The (0001) surface of MgB10N10 [P3m1] was studied in ML-r²SCAN, where its IP equals 4.10 eV.
A (100) slab of orthorhombic lanthanum gold titanium sulfide La2Au2Ti3S10 [Cmce, No. 64] was studied in ML-r²SCAN, where its IP equals 5.70 eV.
A (010) slab of monoclinic Mg2K2InV3O12 [Cc, No. 9] was studied in ML-r²SCAN, where its IP equals 6.29 eV.
Within ML-r2SCAN+rVV10, a (20-1) slab of monoclinic bismuth lanthanum sulfide BiLa3S6 [P21/m, No. 11] is found to have an IP of 5.50 eV.
A (010) slab of monoclinic chromium aluminum selenide CrAlSe3 [Cc, No. 9] was studied in ML-r²SCAN, where its IP equals 5.67 eV.
A (0001) slab of trigonal N2TeCl6 [P-31m, No. 162] was studied in ML-r2SCAN+rVV10, where its IP equals 7.24 eV.
A (110) slab of orthorhombic Cd2AsI [Pna21, No. 33] was studied in ML-r2SCAN+rVV10, where its IP equals 5.48 eV.
Within ML-r2SCAN+U, the (111) surface of Hf3S8 [Cmmm] is found to have an IP of 5.85 eV.
Within ML-r2SCAN+rVV10, a (121) slab of orthorhombic rubidium palladium selenide Rb2PdSe2 [Immm, No. 71] is found to have an IP of 3.70 eV.
Within ML-r2SCAN+rVV10, a (010) slab of monoclinic C16H9N3O2 [Cc, No. 9] is found to have an IP of 5.42 eV.
Within ML-r²SCAN, a (100) slab of monoclinic Al2Zr2SiO6(GaO3)2 [C2, No. 5] is found to have an IP of 7.44 eV.
Within ML-r2SCAN+rVV10, the (201) surface of Cs8O3Br2 [C2/m] is found to have an IP of 2.01 eV.